Surrogate-model predictions

{"formula": "HfO2", "case": "vacancy-assisted Se on O sites (with V_O) carrying total charge 0, monoclinic", "xc": "ML-r2SCAN", "diffusion barrier [eV]": 3.37}
{"formula": "monoclinic ZrO2", "sg": "P21/c", "case": "Y on Zr's site next to interstitial vanadium (V, which isn't a vacancy)", "xc": "estimated hybrid DFT (HSE06)", "E_b (neutral pair from neutral constituents, energy cost of separating the pair) [eV]": 3.98}
{"formula": "4H-SiC", "case": "fluorine substituting for carbon next to substitutional oxygen on the carbon sublattice", "xc": "estimated HSE06", "reaction energy gain for F_C(+3) + O_C(+2) → F_C–O_C(+5) [eV]": -1.98}
{"formula": "α-Al2O3", "case": "Li_Al-O_i pair", "xc": "ML-estimated HSE06", "fixed-charge binding energy (q = +2) [eV]": 1.48}